Surrogate-model predictions (not first-principles results).

Formula & Functional & Interface energy [J/m²] \\
\hline
Sn$_{4}$As$_{3}$/α-Ga$_{2}$O$_{3}$ (0001) & ML-r²SCAN & 1.01 \\
NbO/In$_{2}$AsP (110) & ML-r²SCAN & -0.31 \\
TaIr/AlGaN$_{2}$ (10$\bar{1}$0) & ML-r²SCAN & 1.73 \\
Ni$_{2}$Si/InAs (100) & ML-r²SCAN & 1.42 \\
ScIr$_{2}$/AlP (110) & ML-r²SCAN & 0.39 \\
Ti$_{3}$Cu$_{4}$/GaN (0001) & ML-r²SCAN & -0.32 \\
ScZn on Cd2SeTe(001) & ML-r²SCAN & -0.80 \\
Tl on AlGaN2(000-1) & ML-r²SCAN & 2.07 \\
Sc$_{5}$Si$_{3}$/Si (100), with Mo segregation & ML-r²SCAN & 0.72 \\
Hf$_{2}$Si/GaN (000$\bar{1}$) & ML-r²SCAN & -1.23 \\
ScGa$_{3}$/AlAs (001) & ML-r²SCAN & 0.34 \\
Nb2AlC on In2AsP(001) & ML-r²SCAN & 0.19 \\
YZn/diamond (110) & ML-r²SCAN & 3.18 \\
Ti$_{3}$AlC$_{2}$/AlN (10$\bar{1}$0) & ML-r²SCAN & 0.34 \\
Ca5Si3 on CdS(0001) & ML-r²SCAN & -2.17 \\
NbSi2 on ZnSe(001) & ML-r²SCAN & 1.45 \\